K2NiF4-type Ba2ZrS4(001) covered by rock-salt NiO(100) / ML-r2SCAN+rVV10 with HSE06 band edges / conduction offset (film less substrate) 3.16 eV
C4H12O3Nb2 [C2/c] / ML-r2SCAN+rVV10 / vibrational free energy (1000 K) 37 meV/atom